Estimated by a model fitted to DFT

Calculations on substitutional Pt on the Si sublattice next to a Mn atom at an interstitial site in silicon with ML-predicted HSE06 yield a binding energy at E_F = the valence band's top of 0.46 eV.
With ML-predicted HSE06, we obtain for the B_C-Bi_C pair in 4H-SiC (P63mc) (remark: shallow levels aren't counted) a thermodynamic +2/+1 level above the valence band of 0.35 eV.